Machine-learning estimates for possibly hypothetical materials (not first-principles results):

In0.9375Ga0.0625As/In0.25Al0.75As on GaSb(001) by ML-HSE06+SOC (remark: this method failed a lab check) => barrier height for holes going from In0.9375Ga0.0625As to In0.25Al0.75As 0.13 eV
Ba3YTa3Ge9O21 [P-62c] by ML-DFT (r2SCAN) => isotope-pure κ_ph at T = 300 K, averaged over directions (BTE, r2SCAN) 3.02 W m-1 K-1
Rb3SmF6(100) [P21/c] by ML-DFT (r2SCAN) (remark: 4f levels left out) => E_vac − E_VBM 6.97 eV
BiSc/a-HfSiO4 by ML-DFT (r2SCAN) (remark: a learned potential made the glass) => unrelaxed work of separation 1.25 J m-2
amorphous InSiHfOx (In:Si:Hf = 54:34:12) by ML-r2SCAN+rVV10 (remark: a learned potential made the glass) => ρ 5.67 g cm⁻³
BaBiO(AsO4) [P-1] by ML-DFT (r2SCAN) => bulk modulus K 40.6 GPa
amorphous SH (atomic ratio S:H = 60:40, mass density 2.452 g cm⁻³) by ML-r2SCAN+rVV10 (remark: a learned potential made the glass) => modulus of elasticity in tension 55 GPa
NbV3Ga2(201) [C2/m] by ML-DFT (r2SCAN) => E_surf 2.18 J m-2
SrCO3(10-1) [C2/c] by ML-r2SCAN+rVV10 => E_vac − E_VBM 6.19 eV
rhombohedral Ni3C(01-12) contact on tetragonal ScPO4(100) by ML-r2SCAN+rVV10 with HSE06 band edges (remark: this method failed a lab check) => Schottky barrier to the conduction band 2.12 eV
Sc2Pt/AlN(10-10) by ML-r2SCAN with HSE06 band edges (remark: this method failed a lab check) => Schottky barrier to the conduction band 2.65 eV
amorphous SnGeTe (atomic ratio Sn:Ge:Te = 10:20:70) by ML-r2SCAN+rVV10 (remark: a learned potential made the glass) => modulus of elasticity in tension 22.5 GPa
YMg2Pd9 [P4/mmm] by ML-DFT (r2SCAN) => ΔH_f -0.59 eV per atom
SrZnSnSe4 [I222] by ML-r2SCAN+rVV10 => effective mass (holes) 0.81 mₑ
In0.25Al0.375Ga0.375As/AlP0.1875As0.8125 interface, strained to GaAs (001) by ML-HSE06+SOC (remark: this method failed a lab check) => barrier height for electrons going from In0.25Al0.375Ga0.375As to AlAs0.8125P0.1875 -0.12 eV
Pr3Si2 [P4/mbm] by ML-DFT (r2SCAN) (remark: without LO-TO splitting) => highest optical phonon frequency at Γ 299 1/cm
amorphous Co–Nb–Ta (74 at.% Co, 19 at.% Nb and 7 at.% Ta) by ML-DFT (r2SCAN) (remark: a learned potential made the glass; the modulus is about 15% above a fully relaxed glass's) => modulus of elasticity in tension 160 GPa
La2Ta2O7Br2 [P42/m] by ML-DFT (r2SCAN) => effective mass (holes) 1.91 mₑ
Rb3SbTe3 [P213] by ML-r2SCAN and r2SCAN+rVV10 => static dielectric constant ε_0 7.6
amorphous Ge–Te–Se (50 at.% Ge, 34 at.% Te and 16 at.% Se) by ML-r2SCAN with HSE06's shift (remark: a learned potential made the glass; this method failed a lab check) => estimated E_g (Tauc) 0.44 eV
BiOI monolayer/CoSi2(111) interface by ML-r2SCAN+rVV10 with HSE06 band edges (remark: this method failed a lab check) => Schottky barrier to the conduction band 0.06 eV
CsTiPSe5(11-1) [P-1], from the bulk band edges by ML-r2SCAN+rVV10 => E_vac − E_VBM 5.23 eV
Sr3Hf2O7(001) [I4/mmm], from the bulk band edges by ML-DFT (r2SCAN) => E_vac − E_VBM 4.52 eV
SrLaSbO6 [P312] by ML-hybrid DFT (HSE06) => ΔH_f -2.18 eV per atom
Y2O2S [P-3m1] by ML-GW (G₀W₀@r2SCAN) => estimated electronic band gap 4.89 eV
CsThTe3Au [P4/mmm] by ML-DFT (r2SCAN) => isotope-pure κ_ph at T = 300 K, averaged over directions (BTE, r2SCAN) 0.71 W m-1 K-1
Ba2Ga2SiO7(10-1) [P21] by ML-r2SCAN+U => E_vac − E_VBM 5.49 eV
trigonal ZrTe2(0001) contact on cubic Mg3NF3(100) by ML-r2SCAN+rVV10 with HSE06 band edges (remark: this method failed a lab check) => Schottky barrier to the conduction band 3.97 eV
Rh3In3Ge4 [Im-3m] by ML-DFT (r2SCAN) => plasma frequency 3.38 eV
ZrHfN2(201) [P4/mmm] by ML-DFT (r2SCAN) => E_surf 2.00 J m-2
Li16Ta2ON8 [R-3], Li vacancy by ML-r2SCAN with HSE06 band edges (remark: further charges may be stable) => (0/-) charge transition level above the VBM 0.87 eV
InAsO4 [Pbcn] by ML-r2SCAN+rVV10, averaged at 300 K => average hole effective mass 3.7 mₑ